Formula; Space group; Method; Result
rhombohedral Ni2Fe3WP6O24; R3, no. 146; ML-hybrid DFT (HSE06); ion-clamped dielectric constant 3.49
cubic HoRa2AsO6; Fm-3m, no. 225; ML-hybrid DFT (HSE06); ion-clamped dielectric constant 4.02
triclinic SnCd2Th3LaGeSe10; P-1, no. 2; ML-PBEsol+U, on the structure from r2SCAN; ion-clamped dielectric constant 10.1
trigonal WTl2O4; P-3m1, no. 164; ML-hybrid DFT (HSE06); ion-clamped dielectric constant 3.85
hexagonal InLuS3; P63cm, no. 185; ML-DFT (r2SCAN); electronic part of the relative permittivity at the r²SCAN level 5.90
HgBaSe2; R3m; ML-HSEsol; ion-clamped dielectric constant 6.27
orthorhombic Al2ScYO6; Pmc21, no. 26; ML-DFT (r2SCAN); ion-clamped dielectric constant 3.99
orthorhombic HfSi2SnO8; Cmmm, no. 65; ML-DFT (r2SCAN); ion-clamped dielectric constant 3.85
Si6AgAuSe4; P21/c; ML-DFT (r2SCAN); electronic part of the relative permittivity at the r²SCAN level 9.8
BaAg2SiS4; I222; ML-hybrid DFT (HSE06); ion-clamped dielectric constant 5.32
orthorhombic TiNiPbO4; Imma, no. 74; ML-r2SCAN+U and HSE06; ion-clamped dielectric constant 5.61
In23Si2As12P11; P3m1; ML-DFT (r2SCAN); electronic part of the relative permittivity at the r²SCAN level 11.4
P4O9; Pnma; ML-DFT (r2SCAN); electronic part of the relative permittivity at the r²SCAN level 2.63
tetragonal Er4Na5Si4O16F; I-4, no. 82; ML-DFT (r2SCAN); ion-clamped dielectric constant 2.95
C2H8N4O4Se; P-1; ML-DFT (r2SCAN); ion-clamped dielectric constant 2.71
monoclinic AlNbBClF12; P2/c, no. 13; ML-hybrid DFT (HSE06); ion-clamped dielectric constant 2.00
CdHgAs3Cl; Pmmn; ML-hybrid DFT (HSE06); ion-clamped dielectric constant 8.5
monoclinic Bi3O4Cl; C2/c, no. 15; ML-hybrid DFT (HSE06); ion-clamped dielectric constant 4.69
hexagonal SrYO4B; P-62m, no. 189; ML-hybrid DFT (HSE06); ion-clamped dielectric constant 3.09
NaCr(SO4)2; P-3; ML-r2SCAN+U and HSE06; ion-clamped dielectric constant 2.72
orthorhombic Ag3Nb2TaSe6S3; Cmcm, no. 63; ML-HSE06, on the structure from r2SCAN+rVV10; ion-clamped dielectric constant from the HSE06 hybrid functional 6.85
monoclinic VLaCa2P4; P21, no. 4; ML-DFT (r2SCAN); ion-clamped dielectric constant 12.0
Ac2O2(SeO3); Aem2; ML-hybrid DFT (HSE06); ion-clamped dielectric constant 3.38
rhombohedral GaAg2BO4; R-3m, no. 166; ML-hybrid DFT (HSE06); ion-clamped dielectric constant 4.61
monoclinic As2SeTe2; P21/c, no. 14; ML-r2SCAN and r2SCAN+rVV10; ion-clamped dielectric constant 12.7
Li2Br3; C2/c; ML-r2SCAN and HSE06; ion-clamped dielectric constant 3.81
tetragonal In2SiS; I-42d, no. 122; ML-r2SCAN and r2SCAN+rVV10; ion-clamped dielectric constant 10.2
monoclinic In2SrBaSe5; P2, no. 3; ML-DFT (r2SCAN); ion-clamped dielectric constant 6.16
C6H8O4; P1; ML-r2SCAN and r2SCAN+rVV10; ion-clamped dielectric constant 2.52
Sr4Te3S; R3m; ML-DFT (r2SCAN); electronic part of the relative permittivity at the r²SCAN level 3.88
monoclinic LiCu2Si2Ag3O8; C2, no. 5; ML-DFT (r2SCAN); ion-clamped dielectric constant 4.57
monoclinic K2HPO4; P21/c, no. 14; ML-DFT (r2SCAN); ion-clamped dielectric constant 2.30